Estimated by a model fitted to DFT

Crystal; Functional; Remark; Work of separation [J/m²]
monoclinic ZrO2(111)/trigonal Cs2PtC2(10-10) interface; ML-predicted r²SCAN+rVV10; -; 0.38
α-W(100)/bcc Nb(110) interface; ML-predicted r²SCAN+rVV10; -; 5.26
rhombohedral Ti2O3(0001)/tetragonal Ta2Si(112) interface; ML-predicted r²SCAN+rVV10; -; 3.31
P42/nmc Nb4O5(100) on P21/c PrCuS2(001); ML-predicted r²SCAN+rVV10; this method failed a lab check: work of separation; 2.08
hexagonal V2AlC(0001)/cubic Mo3Ge(110) interface; ML-predicted r²SCAN+rVV10; -; 4.99
cubic Cs2PtCl6(111)/cubic Tl2PtCl6(111) interface; ML-predicted r²SCAN+rVV10; -; 0.32
tetragonal Mo5Ge3(110)/CsCl-type YbPd(111) interface; ML-predicted r²SCAN+rVV10; -; 3.14
hexagonal NbSi2(0001)/orthorhombic MoP2(010) interface; ML-predicted r²SCAN+rVV10; -; 2.05
I4/mcm Ir3Si(101) on P42/mnm MgSb2O6(001); ML-predicted r²SCAN+rVV10; this method failed a lab check: work of separation; 2.71
cubic ZnGa2O4(110)/half-Heusler LiAlSi(110) interface; ML-predicted r²SCAN+rVV10; -; 1.99
rhombohedral RbLuS2(0001)/TiSi2-type RuAl2(001) interface; ML-predicted r²SCAN+rVV10; -; 0.35
orthorhombic V3B4(001)/trigonal IrGe4(10-11) interface; ML-predicted r²SCAN+rVV10; -; 3.46
rhombohedral Sr2NBr(0001)/orthorhombic Rb2P3(111) interface; ML-predicted r²SCAN+rVV10; -; 0.34
tetragonal PdHg(101)/β-Mo2N(001) interface; ML-predicted r²SCAN+rVV10; -; 2.54
P-43m Cu3TaS4(110) on P63mc GaN(11-20); ML-predicted r²SCAN+rVV10; -; 0.87
Im-3m Li(110) on P63/mmc Sr(10-11); ML-predicted r²SCAN+rVV10; -; 0.84
Mo2N(001)–Ce(111) interface; ML-predicted r²SCAN+rVV10; this method has passed no lab check, and failed one on pairs that react; 3.22
tetragonal AgInS2(110)/tetragonal LaOF(100) interface; ML-predicted r²SCAN+rVV10; -; 1.15
Pm-3m FeNi3(111) on F-43m InAs(100); ML-predicted r²SCAN+rVV10; this method failed a lab check: work of separation; 2.25
orthorhombic CoB(001)/orthorhombic AlInN2(100) [wurtzite (11-20)] interface; ML-predicted r²SCAN+rVV10; this method failed a lab check: work of separation; 2.74
α-Ta(110)/cubic PbSe(111) interface; ML-predicted r²SCAN+rVV10; this method failed a lab check: work of separation; 2.55
P-6m2 WN(10-10) on C2/c CaAl4O7(100); ML-predicted r²SCAN+rVV10; this method failed a lab check: work of separation; 0.92
rutile IrO2(110)/orthorhombic Ta5B6(010) interface; ML-predicted r²SCAN+rVV10; -; 3.96
C2/c BiO2(100) on Pnma CaTiO3(100); ML-predicted r²SCAN+rVV10; -; 0.56
tetragonal Hf2Si(211)/rhombohedral KErS2(0001) interface; ML-predicted r²SCAN+rVV10; this method failed a lab check: work of separation; 0.35
cubic CoSi(100)/cubic InAs(110) interface; ML-predicted r²SCAN+rVV10; this method failed a lab check: work of separation; 1.3
fcc Au(111)/rhombohedral B13C2(01-12) interface; ML-predicted r²SCAN+rVV10; -; 2.83
Fm-3m Al(111) on I4/mmm Na2HgO2(001); ML-predicted r²SCAN+rVV10; this method failed a lab check: work of separation; 1.06
hexagonal SrAg5(10-10)/cubic HfN(100) interface; ML-predicted r²SCAN+rVV10; -; 1.66
rutile-type SiO2(110)–Nb(110) interface; ML-predicted r²SCAN+rVV10; this method failed a lab check: a work of adhesion's change between two substrates; 1.76
rhombohedral KPrO2(10-14)/rhombohedral LiTaO3(11-20) interface; ML-predicted r²SCAN+rVV10; -; 1.06
P21/m V2O5(001) on Cc Ga2S3(010); ML-predicted r²SCAN+rVV10; -; 0.45